Surrogate-model predictions

With surrogate r2SCAN+rVV10, we obtain for PbS(110) [Fm-3m] on SrHfO3(001) [Pnma] a work of separation per unit area of 1.06 J/m².
Calculations on YNiBi(100) [F-43m] on Ge(100) [Fd-3m] with surrogate r2SCAN+rVV10 yield a work of separation per unit area of 1.83 J/m².
Calculations on ZrSi(010) [Cmcm] on La2Hf2O7(110) [Fd-3m] with surrogate r2SCAN+rVV10 (remark: this method failed a lab check: work of separation) yield a work of separation per unit area of 0.95 J/m².
With surrogate r2SCAN+rVV10, we obtain for Im-3m Ta(110) on Immm RbO(011) (remark: this method failed a lab check: work of separation) a work of separation per unit area of 0.44 J/m².
With surrogate r2SCAN+rVV10, we obtain for NbB2(0001) [P6/mmm] on ZrSi2(010) [Cmcm] a work of separation per unit area of 5.45 J/m².
Calculations on Ho(0001) [P6_3/mmc] on NbB(010) [Cmcm] with surrogate r2SCAN+rVV10 yield a work of separation per unit area of 3.72 J/m².
Calculations on Re(0001) on top of Ti-terminated Ti2AlC(0001) with surrogate r2SCAN+rVV10 (remark: this method has passed no lab check, and failed one on pairs that react) yield an interface separation energy of 5.29 J/m².
Calculations on R-3m Bi(01-12) on P21/m TaSe3(10-1) with surrogate r2SCAN+rVV10 yield a work of separation per unit area of 0.27 J/m².